According to ML-r²SCAN+rVV10, CsSbTeSe [R3m] has a predicted band-gap energy of 0.96 eV.

According to ML-r²SCAN+rVV10, PSe3NO14 [I-42m] has a predicted band-gap energy of 2.48 eV.

At the ML-r²SCAN level, Ni47Au16Be [I4/mmm] shows a predicted band-gap energy of 0.00 eV.

At the ML-r²SCAN level, Sc$_8$Ga$_4$Cu$_{15}$Ni$_5$ [I4/mmm, No. 139] shows a predicted band-gap energy of 0.00 eV.

According to ML-r²SCAN+rVV10, CsCdP [P4/nmm, No. 129] has a predicted band-gap energy of 0.80 eV.

At the ML-r²SCAN+rVV10 level, Rb2Pt3Se4 [P42/mnm] shows a predicted band-gap energy of 1.25 eV.

At the ML-r²SCAN level, Ba$_2$Ca$_4$Mn$_6$Zn$_3$Se$_{15}$ [P$\bar{1}$, No. 2] shows a predicted band-gap energy of 1.89 eV.

According to ML-r²SCAN+U, NdSbO$_4$ [Cmcm, No. 63] (remark: 4f levels left out) has a predicted band-gap energy of 2.81 eV.